amorphous Ba70Co30 oxide | ML-r2SCAN with HSE06's shift (remark: a learned potential made the glass; this method failed a lab check) | estimated Tauc-plot optical bandgap 3.71 eV
a-SiBiON (31.2 at.% Si, 5.1 at.% Bi, 51 at.% O and 12.7 at.% N) | ML-r2SCAN with HSE06's shift (remark: a learned potential made the glass; this method failed a lab check) | estimated Tauc-plot optical bandgap 4.34 eV